Surrogate-model predictions for known or invented materials (not simulated directly).

Calculations on cubic ordered CdSe0.25S0.75 (100) [P-43m] (from the bulk band edges) with ML-HSE yield an IP of 6.1 eV.
Calculations on monoclinic Ce1 K2 Se3 [C2/m] with ML-HSE yield a predicted E_gap of 2.0 eV.